Estimates only: a machine-learned model predicted what each named method would give, and no value below is a calculation or measurement. Some random noise has been added.

The value we adopt for the estimated HSE06 association energy (energy released on pairing, with all species neutral) of Ru at an interstitial site immediately neighbouring Ba substituting for Ga in GaN is 3.0 eV.
Result for the first-neighbour pair formed by one Bi atom in place of a host N atom and the Cu-on-B substitution in BN (P63/mmc) (remark: all defects neutral), estimated HSE06 level, binding energy: about 4.0 eV.
Result for the nearest-neighbour pair of Pd substituting for B and F substituting for N in bulk hexagonal BN, estimated HSE06 level, binding energy (cost of moving the two defects far apart, all species neutral): 5.2 eV.
In the case of an interstitial Mn atom next to Se substituting for C in diamond, the pairing energy (isolated neutral defects minus neutral pair, positive if bound) from estimated HSE06 is 1.3 eV.
